{"compound": "Si5SnS3O17", "space_group": "P-1, no. 2", "method": "ML-r2SCAN+rVV10", "mean electron effective mass [m_e]": 3.9}
{"compound": "Na3IrPb3F15", "space_group": "P-1, no. 2", "method": "ML-r2SCAN", "mean electron effective mass [m_e]": 27.0}
{"compound": "Y2As3P3S12", "space_group": "P222_1, no. 17", "method": "ML-r2SCAN+rVV10", "mean electron effective mass [m_e]": 1.56}
{"compound": "Ra2MnNbO6", "space_group": "I4/mmm, no. 139", "method": "ML-r2SCAN+U", "mean electron effective mass [m_e]": 0.76}